These calculated values have been blurred a little, so none is exact

crystal, symmetry, system, functional, remark, result
wurtzite AlN, -, Ge on Al's site next to Y on Al's site, approximate HSE06, -, neutral binding energy 0.45 eV
hexagonal La2O3, -, silicon on the lanthanum site next to strontium on the lanthanum site, approximate HSE06, -, binding energy at E_F = mid-gap 0.68 eV
4H-SiC, P63mc, silicon-site vanadium next to carbon-site chlorine, approximate HSE06, Cl_C–vanadium_Si(+4) may not be converged; at or just beyond a band edge in HSE06, charge-state transition level (4+/3+) referenced to the VBM 0.16 eV
C, -, "C-site Si with an adjacent C vacancy with charge -2, diamond-cubic", approximate HSE06, -, hopping barrier for long-range diffusion (in all three dimensions) 7.8 eV
wurtzite ZnO, -, substitutional Li on the Zn sublattice next to N on the O site, approximate HSE06, Li_Zn probably holds its hole too weakly here, binding energy evaluated at the conduction band's bottom -0.97 eV
α-quartz SiO2, -, C_Si-Na_i complex, approximate HSE06, the host may rearrange around C_Si–Na_i(-1); C_Si–Na_i can rearrange into a lower defect, depth of the 0/-1 level below the CBM 1.73 eV
beta-Si3N4, P63/m, O_N-V_Si complex, approximate HSE06, O_N–v_Si can rearrange into a lower defect; v_Si(-4) may not be converged; v_Si can rearrange into a lower defect, association energy for O_N(+1) + v_Si(-4) → O_N–v_Si(-3) 4.62 eV
monoclinic HfO2, P21/c, "nearest-neighbor pair of an extra, interstitial Li atom and Ti on the Hf site", approximate HSE06, -, "+1/0 level, VBM-referenced 3.14 eV"
"SiGe, ordered as zinc blende (the real alloy is random)", -, interstitial oxygen beside substitutional antimony on the silicon sublattice, approximate HSE06, -, distance of the +1/-1 level below the conduction band 0.07 eV
α-Al2O3, -, nearest-neighbor pair of Mg in place of one Al atom and a C_Al substitution, approximate HSE06, -, transition level above valence band (+1/0) 0.92 eV
cubic BN, -, Mg replacing a B atom paired with S on the N site, approximate HSE06, -, binding energy (attraction positive) for Mg_B(0) + S_N(+1) → Mg_B–S_N(+1) -0.11 eV
cubic Y2O3, Ia-3, Ge on Y's site next to a vacancy of O, approximate HSE06, -, reaction energy gain for Ge_Y(+1) + v_O(0) → Ge_Y–v_O(+1) 2.51 eV
HfSiO4, I41/amd, nearest-neighbor pair of silicon substituting for hafnium and nitrogen substituting for oxygen, approximate HSE06, -, binding energy associated with N_O(0) + Si_Hf(0) → N_O–Si_Hf(0) 0.79 eV
HfZrO4, Pc, "interstitial Ta atom, q = +5, ordered ferroelectric", approximate r2SCAN, "The r2SCAN search in the smaller supercell gave a path whose top lies 0.3 eV above this path's highest saddle in that same cell; r2SCAN's barrier changed by -0.65 eV from the smaller supercell to the larger, so it may not be converged in the cell's size", migration energy (along [1 0 -1]) 2.58 eV
cubic CaF2, -, La atom occupying a Ca site, approximate HSE06, the host may rearrange around La_Ca(-1), position of the 0/-1 level above the VBM 8.77 eV
Nb, -, "vacancy-mediated Cr_Nb (V_Nb partner), bcc", approximate r2SCAN, -, migration barrier (in all three dimensions) 0.95 eV